Estimated by a model fitted to DFT

molybdenum monocarbide (10-10) grown on indium arsenide (110) was studied in ML-r2SCAN+rVV10 (remark: this method failed a lab check: work of separation), where its W_sep equals 1.63 J m⁻². Within ML-r2SCAN+rVV10, gold (111) grown on Cu3Al (001) is found to have a W_sep of 2.69 J m⁻². Pm-3m ErMg(110) on Fd-3m HfW2(111) was studied in ML-r2SCAN+rVV10, where its W_sep equals 3.66 J m⁻². SmRh (110) grown on magnesium bromide (0001) was studied in ML-r2SCAN+rVV10 (remark: this method failed a lab check: work of separation), where its W_sep equals 0.41 J m⁻². Within ML-r2SCAN+rVV10, Co2MnSi (111) grown on hafnium pentatelluride (010) is found to have a W_sep of 1.89 J m⁻². NdMg2 (110) grown on platinum manganese (001) was studied in ML-r2SCAN+rVV10, where its W_sep equals 2.9 J m⁻². ScPd3 (111) grown on hexagonal carbon (0001) was studied in ML-r2SCAN+rVV10, where its W_sep equals 0.65 J m⁻². holmium monosulfide (100) grown on ZrNi3 (0001) was studied in ML-r2SCAN+rVV10, where its W_sep equals 2.13 J m⁻². Within ML-r2SCAN+rVV10, tantalum diantimonide (20-1) grown on PrMg2 (110) is found to have a W_sep of 2.1 J m⁻². Within ML-r2SCAN+rVV10, LiZn (111) grown on K2PtS2 (001) (remark: this method failed a lab check: work of separation) is found to have a W_sep of 0.68 J m⁻². hexagonal silicon nitride (0001) grown on xenon (111) was studied in ML-r2SCAN+rVV10, where its W_sep equals 0.27 J m⁻². Zr3GeO8 (001) grown on silica (001) [P41212] was studied in ML-r2SCAN+rVV10, where its W_sep equals 2.87 J m⁻².